Machine-learning estimates, not calculations

compound	symmetry	case	theory	remark	result
diamond cubic Si	Fd-3m	Cu interstitial beside Ag on the Si site	ML-estimated HSE06	-	reaction energy gain for Ag_Si(-1) + Cu_i(+1) → Ag_Si–Cu_i(0) 0.99 eV
β-Si3N4	P63/m	C on Si's site next to Ga on N's site	ML-predicted HSE06	-	binding energy in the neutral charge state 2.67 eV
wurtzite AlN	-	Ga on N's site next to Se on N's site	estimated HSE06	-	binding energy associated with Ga_N(-1) + Se_N(+1) → Ga_N–Se_N(0) 0.79 eV
4H-SiC	P63mc	complex of nitrogen replacing a carbon atom and a potassium interstitial	ML-predicted HSE06	-	energy lowering upon pairing, N_C(+1) + K_i(+1) → N_C–K_i(+2) -0.48 eV
zinc-blende ZnTe	-	complex of Mo on the Zn site and interstitial Cu	surrogate HSE06	-	binding energy for E_F pinned at mid-gap 0.28 eV
bixbyite In2O3	-	Sn in place of one In atom next to a Mn interstitial	ML-HSE06	-	reaction energy gain for Sn_In(+1) + Mn_i(+2) → Sn_In–Mn_i(+3) -0.75 eV
α-quartz SiO2	-	one As atom in place of a host Si atom paired with a single I atom replacing O at nearest-neighbour distance	ML-predicted HSE06	shallow levels aren't counted	transition level above valence band (+2/+1) 2.58 eV
wurtzite ZnO	-	substitutional fluorine on the oxygen sublattice next to nitrogen on the oxygen site	ML-predicted HSE06	-	fixed-charge binding energy for F_O(+1) + N_O(+3) → F_O–N_O(+4) -1.25 eV
ceria (CeO2)	-	nearest-neighbor pair of substitutional hafnium on the cerium sublattice and cadmium at a cerium site	ML-estimated HSE06	-	binding energy, neutral complex from neutral partners 0.54 eV
alpha-GaN	-	Sb on Ga's site next to W on Ga's site	ML-predicted HSE06	-	binding energy of the complex formed via Sb_Ga(+2) + W_Ga(0) + e⁻ → Sb_Ga–W_Ga(+1) 0.56 eV
monoclinic ZrO2	P21/c	extra, interstitial Co atom beside a vacancy on the O site	ML-estimated HSE06	shallow levels aren't counted	transition level above valence band (-1/-2) 5.04 eV
polar orthorhombic HfO2	Pca21	C on O's site next to W on Hf's site	estimated HSE06	-	pair binding energy at total charge +8 -1.83 eV
BAs	-	vacancy-assisted Zr on B sites (with V_B) in charge state -2, zinc-blende	surrogate HSE06	-	migration energy 3.88 eV
antiferrodistortive SrTiO3	-	single W atom replacing Ti in the first coordination shell of K on the Ti sublattice	ML-estimated HSE06	-	stabilization energy of the pair in K_Ti(+1) + W_Ti(+2) → K_Ti–W_Ti(+3) -0.06 eV
hexagonal La2O3	-	In substituting for La next to a Mn_La substitution	ML-HSE06	shallow levels aren't counted	location of ε(+1/0) above the valence band edge 1.64 eV
α-Al2O3	-	Li_Al-Na_Al complex	ML-estimated HSE06	shallow levels aren't counted	+1/0 ionization level above the VBM 0.71 eV
rutile SnO2	-	As_O substitution paired with P in place of one Sn atom	estimated HSE06	-	binding energy for all-neutral constituents 2.02 eV
SiGe, ordered as zinc blende (the real alloy is random)	-	B_Ge-Ni_i pair	surrogate HSE06	shallow levels aren't counted	0/-1 level, VBM-referenced 0.41 eV
rhombohedral LaAlO3	-	complex of Si substituting for Al and Y in place of one La atom	ML-estimated HSE06	-	Fermi-level-dependent binding energy at mid-gap 0.02 eV
rutile GeO2	-	C on Ge's site next to Si on Ge's site	ML-estimated HSE06	-	energy lowering upon pairing, C_Ge(0) + Si_Ge(0) → C_Ge–Si_Ge(0) 0.22 eV
bixbyite Sc2O3	-	single Sr atom replacing Sc in the first coordination shell of a single Sc interstitial	surrogate HSE06	-	binding energy at E_F = the conduction band's bottom 0.2 eV
hexagonal BN	-	complex of substitutional carbon on the nitrogen sublattice and a Fe_B substitution	ML-estimated HSE06	-	binding energy, neutral complex from neutral partners 1.14 eV
Si2N2O	Cmc21	Cl on N moving with a neighbouring V_N [+3], orthorhombic	ML-estimated r2SCAN	-	migration barrier 4.38 eV
Ga2O3	C2/m	vacancy-assisted Ta on Ga sites (with V_Ga) in the -1 charge state, β-phase	ML-r2SCAN	-	migration barrier 2.7 eV
zinc-blende InP	-	complex of Li at a site normally held by In and F at an interstitial site at nearest-neighbour separation	ML-HSE06	-	energy lowering upon pairing, Li_In(-2) + F_i(+1) → Li_In–F_i(-1) 1.39 eV
C	Fd-3m	substitutional Pt on the C sublattice next to Sb substituting for C	ML-predicted HSE06	-	pair binding energy at total charge +1 0.36 eV
bulk 2H-WS2	-	C substituting for S directly beside the Al-on-W substitution	estimated HSE06	shallow levels aren't counted	location of ε(-1/-2) above the valence band edge 0.83 eV
Cu2O	Pn-3m	Sb in interstitial configuration with charge +5, cuprite	surrogate r2SCAN	-	kinetic barrier to long-range diffusion 1.6 eV
rock-salt TiN	-	substitutional Ni on the N sublattice diffusing with a N vacancy	ML-estimated r2SCAN	-	migration barrier 3.33 eV
2H-MoS2	P63/mmc	Re at a Mo site next to Sc on the Mo site	surrogate HSE06	shallow levels aren't counted	transition level above valence band (0/-1) 0.16 eV
zinc-blende GaSb	-	Ta on the Ga sublattice immediately neighbouring an extra O atom between lattice sites	ML-estimated HSE06	-	charge-conserving binding energy for Ta_Ga(0) + O_i(0) → Ta_Ga–O_i(0) 0.24 eV